Calculated results with some random noise added

Within approximate HSE06, Y on Hf's site in polar orthorhombic HfO2 is found to have a transition level below conduction band (0/-1) of 5.5 eV. Within approximate HSE06, a nitrogen atom at an interstitial site next to a nitrogen atom at an interstitial site in wurtzite AlN is found to have a thermodynamic +2/+1 level above the valence band of 2.12 eV. Within approximate HSE06, the C_P-Zn_In complex in zinc-blende InP (F-43m) (remark: C_P–Zn_In(+2) can rearrange into a lower defect; the host may rearrange around C_P–Zn_In(+2)) is found to have a pair binding energy at total charge +2 of 0.84 eV. Within approximate HSE06, S on O's site next to S on O's site in β-Ga2O3 is found to have a binding energy (positive if they attract) (between neutral defects) of -0.01 eV. Within approximate HSE06, Hf replacing a Si atom next to a Cu_i interstitial in α-quartz SiO2 is found to have a binding energy (attraction positive) for Hf_Si(0) + Cu_i(+2) → Hf_Si–Cu_i(+2) of 0.62 eV. F at an interstitial site immediately neighbouring the F interstitial in silicon was studied in approximate HSE06, where its binding energy of the neutral pair equals 1.88 eV. Within approximate HSE06, the nearest-neighbour pair of the Al-on-Zr substitution and substitutional Sr on the Hf site in HfZrO4 (Pc) (an ordered alloy) (remark: the host may rearrange around Al_Zr–Sr_Hf(-1)) is found to have a -1/-3 ionization level above the VBM of 1.97 eV. Within approximate HSE06, the 1NN complex of C occupying one B site with the C-on-N substitution in bulk hexagonal BN is found to have a transition level for 0/-1 relative to the VBM of 5.91 eV. The +1 state of mobile interstitial Na in InGaZnO4 (P2/m) (ordered crystalline) was studied in approximate HSE06, where its migration barrier (along [0 1 0]) equals 0.68 eV. La on Zr's site next to Y on Zr's site in monoclinic ZrO2 was studied in approximate HSE06, where its energy lowering upon pairing, La_Zr(0) + Y_Zr(0) → La_Zr–Y_Zr(0) equals 1.12 eV. Within approximate HSE06, interstitial As atoms [0] in WSe2 (bulk 2H, unpaired electrons: 1) is found to have an activation energy for migration (within the (0 0 1) plane) of 0.96 eV. Within approximate HSE06, substitutional C on the O site with a single O vacancy as its nearest neighbour in α-Al2O3 is found to have an energy released by the reaction C_O(0) + v_O(+1) → C_O–v_O(+1) of 1.81 eV. The nearest-neighbour pair of the F interstitial and one N atom in place of a host O atom in bixbyite In2O3 was studied in approximate HSE06 (remark: N_O–F_i can rearrange into a lower defect), where its transition level above valence band (-1/-2) equals 2.68 eV. The nearest-neighbour pair of Al at a site normally held by C and an empty C lattice site in diamond was studied in approximate HSE06 (remark: Al_C–v_C(-3) may not be converged), where its reaction energy gain for Al_C(-1) + v_C(-2) → Al_C–v_C(-3) equals 6.99 eV. Within approximate HSE06, interstitial Ga as a nearest neighbour of substitutional Sc on the Ga site in wurtzite GaN (remark: the host may rearrange around Sc_Ga–Ga_i(0)) is found to have a neutral complex dissociation energy of 0.07 eV. The F_O-Hf_Y pair in cubic Y2O3 was studied in approximate HSE06, where its binding energy (attraction positive) for F_O(-1) + Hf_Y(-1) → F_O–Hf_Y(-2) equals -0.26 eV. A nearest-neighbor pair of an extra, interstitial H atom and substitutional Si on the Ga sublattice in In0.5Ga0.5As, with In and Ga in alternate (001) planes (the real alloy is mostly random) was studied in approximate HSE06 (remark: Si_Ga–H_i(+2) can rearrange into a lower defect), where its complex binding energy with E_F at the valence band's top equals 0 eV. Na at a site normally held by Cd as a nearest neighbour of a single H interstitial in zinc-blende CdTe was studied in approximate HSE06, where its stabilization energy of the pair in Na_Cd(-1) + H_i(+1) → Na_Cd–H_i(0) equals 0.68 eV. The F_C-V_C pair in 4H-SiC was studied in approximate HSE06, where its stabilization energy of the pair in F_C(+1) + v_C(+1) → F_C–v_C(+2) equals 1.46 eV. The O interstitial in orthorhombic NiSi was studied in approximate r2SCAN, where its migration energy (along [0 1 0]) equals 0.29 eV. Within approximate HSE06, Y at a site normally held by Ge paired with Hf substituting for Ge at nearest-neighbour distance in α-quartz GeO2 (remark: the host may rearrange around Hf_Ge–Y_Ge(+1); a lower state of Hf_Ge–Y_Ge(+1) may be missing; the host may rearrange around Hf_Ge–Y_Ge(+2)) is found to have a ε(+2/+1) referenced to the valence band edge of 0.7 eV. A nearest-neighbor pair of Ga substituting for Sn and F at an O site in α-SnO (P4/nmm) was studied in approximate HSE06, where its binding energy (positive if they attract) (F_O(+1) + Ga_Sn(-1) → F_O–Ga_Sn(0)) equals 0.39 eV. Al on Ti's site next to N on O's site in anatase TiO2 was studied in approximate HSE06, where its binding energy for Al_Ti(-1) + N_O(-1) → Al_Ti–N_O(-2) equals -0.68 eV.